Cu2O3H3I (P21/m, monoclinic) by ML-r2SCAN+rVV10 and HSE06 -> total infrared absorption intensity 5714 km/mol
TaHgTl2Se4 (Fddd, orthorhombic) by ML-r2SCAN+rVV10 and r2SCAN -> total infrared absorption intensity 1050 km/mol
Be8LiNaB2N8 (Cm, monoclinic) by ML-r2SCAN -> total infrared absorption intensity 18124 km/mol
Ba2HgS3 (Pa-3) by ML-r2SCAN+rVV10 and r2SCAN -> total infrared absorption intensity 1890 km/mol
PbNa2P4O12 (I-4, tetragonal) by ML-r2SCAN -> total infrared absorption intensity 12946 km/mol
Cu4Sb2Se3O6 (P-1, triclinic) by ML-r2SCAN and HSE06 -> total infrared absorption intensity 6324 km/mol
Ra2MgZrS5 (Cmc21) by ML-r2SCAN -> total infrared absorption intensity 4615 km/mol
AlCa3O4F (I4/mcm, tetragonal) by ML-r2SCAN -> total infrared absorption intensity 5244 km/mol